Surrogate-model predictions

Crystal  Method  Remark  Work of separation [J/m²]
Cu3Au(111) on Ga-ended Ti2GaC(0001) (211 MAX structure)  estimated r²SCAN+rVV10  this method has passed no lab check, and failed one on pairs that react  2.85
lead metaantimonate (10-12) (P-31m) with a cesium sulfide (100) (Pnma) overlayer  estimated r²SCAN+rVV10  -  1.08
sodium(100) (Im-3m) with an iridium(110) (Fm-3m) overlayer  estimated r²SCAN+rVV10  -  2.13
titanium dioxide (101) (I41/amd) with a tetrairon nitride (110) (Pm-3m) overlayer  estimated r²SCAN+rVV10  this method failed a lab check: work of separation  2.02
erbium antimonide (100) (Fm-3m) with a tantalum tetratelluride (100) (P4/mcc) overlayer  estimated r²SCAN+rVV10  -  0.56
I4/mmm MoSi2(001) on R3m Ga3PO7(11-20)  estimated r²SCAN+rVV10  this method failed a lab check: work of separation  2.35
Pbca ZnSb(010) on Fd-3m ZnFe2O4(110)  estimated r²SCAN+rVV10  -  1.09
titanium diantimonide (112) (I4/mcm) with an indium(001) (I4/mmm) overlayer  estimated r²SCAN+rVV10  -  1.25
CsHgF3(100) (Pm-3m) with a Nb4O5(100) (P42/nmc) overlayer  estimated r²SCAN+rVV10  this method failed a lab check: work of separation  4.33
cesium bromide (110) (Pm-3m) with a dititanium nitride (110) (P42/mnm) overlayer  estimated r²SCAN+rVV10  this method failed a lab check: work of separation  0.66
Pb(001) on MoC(10−11) (tungsten carbide structure)  estimated r²SCAN+rVV10  this method has passed no lab check, and failed one on pairs that react  1.8
gallium antimonide (110) (F-43m) with a titanium monoxide (20-1) (C2/m) overlayer  estimated r²SCAN+rVV10  this method failed a lab check: work of separation  1.39
SrPd2(100) (Fd-3m) with a titanium carbide (100) (Fm-3m) overlayer  estimated r²SCAN+rVV10  -  2.08
YNiSb(110) (F-43m) with a zirconium(10-11) (P63/mmc) overlayer  estimated r²SCAN+rVV10  this method failed a lab check: work of separation  2.72
rubidium hydride (100) (Fm-3m) with a carbon(110) (Fd-3m) overlayer  estimated r²SCAN+rVV10  -  0.5
technetium(0001) (P63/mmc) with a CoPt(001) (P4/mmm) overlayer  estimated r²SCAN+rVV10  -  4.91
hafnium digermanide (010) (Cmcm) with a copper dialuminide (101) (I4/mcm) overlayer  estimated r²SCAN+rVV10  -  2.33
Im-3m V(110) on R-3m RbSmS2(10-14)  estimated r²SCAN+rVV10  this method failed a lab check: work of separation  1.96
SmSI(0001) (R-3m) with a TaIr3(100) (Pm-3m) overlayer  estimated r²SCAN+rVV10  this method failed a lab check: work of separation  0.87
rhenium(0001) deposited on Al-terminated Ti2AlC(0001)  estimated r²SCAN+rVV10  this method has passed no lab check, and failed one on pairs that react  4.18
palladium silicide (11-21) (P-62m) with a hafnium(10-11) (P63/mmc) overlayer  estimated r²SCAN+rVV10  -  3.98
Pm-3m RuAl(110) on Pm-3m CsBr(110)  estimated r²SCAN+rVV10  this method failed a lab check: work of separation  0.56
Pnma Co2Si(100) on Cmmm CdUO4(010)  estimated r²SCAN+rVV10  this method failed a lab check: work of separation  2.27
dinickel germanide (100) (Pnma) with a Nb5Te4(110) (I4/m) overlayer  estimated r²SCAN+rVV10  -  1.69